Calculated results with some random noise added

approximate hybrid DFT (HSE06) predicts that a nearest-neighbor V_C–N_C pair in 4H-SiC has a binding energy (positive if they attract) (Fermi level at mid-gap) of 0.25 eV.
approximate hybrid DFT (HSE06) predicts that a nearest-neighbor F_O–Al_Hf pair in polar orthorhombic HfO2 in Pca21 has a binding energy (positive if they attract) (Al_Hf(-1) + F_O(-1) → Al_Hf–F_O(-2)) of 0.34 eV.